# Machine-learning estimates for materials that may not exist (not calculations)

Calculations on Sn$_{15}$Ta$_2$Ca$_2$ [R-3m, rhombohedral] with ML-DFT-r2SCAN yield an interband ε2 (0.5 eV) of 91.